Estimated by a model fitted to DFT

monoclinic HfO2 in P21/c, pair made of an Y substitutional on Hf and N in an interstitial position; estimated HSE06 (remark: shallow levels aren't counted); transition level above valence band (+2/+1) 1.24 eV
HfZrO4 in Pc, pair made of a vacancy on the O sublattice and Na in an interstitial position, alloy with ordered site occupancy; ML-HSE06 (remark: shallow levels aren't counted); transition level above valence band (+1/0) 4.75 eV
Si, pair made of a substitutional N dopant and a substitutional O dopant; ML-HSE06 (remark: shallow levels aren't counted); transition level above valence band (+1/0) 0.93 eV
β-Si3N4, pair made of an Ag substitutional on Si and a vacancy on the N sublattice; surrogate HSE06 (remark: shallow levels aren't counted); transition level above valence band (+2/0) 0.73 eV
alpha-Al2O3, pair made of a Ca substitutional on Al and a Hf substitutional on Al; estimated HSE06 (remark: shallow levels aren't counted); transition level above valence band (+1/0) 0.67 eV
c-BN, pair made of a Mg substitutional on B and a vacancy on the N sublattice; ML-predicted HSE06 (remark: shallow levels aren't counted); transition level above valence band (0/-1) 4.84 eV
ceria (CeO2) in Fm-3m, pair made of a Ga substitutional on Ce and Be in an interstitial position; surrogate HSE06 (remark: shallow levels aren't counted); transition level above valence band (+2/+1) 0.48 eV
molybdenite (MoS2) in P63/mmc, pair made of a Na substitutional on Mo and F in an interstitial position; ML-estimated HSE06 (remark: shallow levels aren't counted); transition level above valence band (-2/-3) 1.26 eV
AlN, pair made of a Ge substitutional on Al and C in an interstitial position; surrogate HSE06 (remark: shallow levels aren't counted); transition level above valence band (+2/+1) 1.67 eV
beta-Ga2O3, pair made of a La substitutional on Ga and vanadium in an interstitial position; surrogate HSE06 (remark: shallow levels aren't counted); transition level above valence band (+3/+2) 1.92 eV
hexagonal La2O3 in P-3m1, pair made of a B substitutional on La and Cl in an interstitial position; surrogate HSE06 (remark: shallow levels aren't counted); transition level above valence band (+2/+1) 0.83 eV
3C-SiC in F-43m, pair made of a B substitutional on C and N in an interstitial position; ML-HSE06 (remark: shallow levels aren't counted); transition level above valence band (+2/+1) 0.94 eV
cuprite Cu2O, pair made of an As substitutional on Cu and a Si substitutional on O; estimated HSE06 (remark: shallow levels aren't counted); transition level above valence band (+1/0) 1.2 eV
cubic Sc2O3, pair made of a B substitutional on Sc and H in an interstitial position; ML-HSE06 (remark: shallow levels aren't counted); transition level above valence band (-1/-3) 5.64 eV
2H-WS2 in P63/mmc, F on S's site next to N on S's site; ML-HSE06 (remark: shallow levels aren't counted); transition level above valence band (0/-1) 1.26 eV
GaN, pair made of a Mn substitutional on Ga and a Si substitutional on N; ML-predicted HSE06 (remark: shallow levels aren't counted); transition level above valence band (+2/+1) 0.68 eV
GaAs, pair made of a Se substitutional on As and Cr in an interstitial position; estimated HSE06 (remark: shallow levels aren't counted); transition level above valence band (+1/0) 1.31 eV
bixbyite In2O3 in Ia-3, Be on In's site next to Zr on In's site; estimated HSE06 (remark: shallow levels aren't counted); transition level above valence band (+2/+1) 0.59 eV
ZnO, pair made of antisite Zn on the O sublattice and interstitial O; ML-predicted HSE06 (remark: shallow levels aren't counted); transition level above valence band (+4/+2) 0.82 eV
InP, pair made of an Ag substitutional on In and a Cd substitutional on In; ML-HSE06 (remark: shallow levels aren't counted); transition level above valence band (-1/-2) 0.52 eV
Ge, pair made of a substitutional B dopant and a substitutional Pd dopant; surrogate HSE06 (remark: shallow levels aren't counted); transition level above valence band (0/-1) 0.27 eV